crystal, symmetry, system, theory, remark, result
perovskite calcium metastannate, -, "Ca diffusion via vacancies, ion charge: 2, path: the easiest", ML-HSE06 on a learned potential's paths, -, migration energy barrier 3.01 eV
CN2Th3, "P-3m1, trigonal", -, ML-DFT (r2SCAN), -, elastic shear modulus 90 GPa
B14CaZn, "Imma, orthorhombic", H interstitial defect, ML-DD-RSH-CAM, further charges may be stable, donor level (+/0) above E_v 1.66 eV
CuNiO8Se2, "P21/c, monoclinic", -, ML-r2SCAN+U, -, effective mass of electrons 11.6 m_e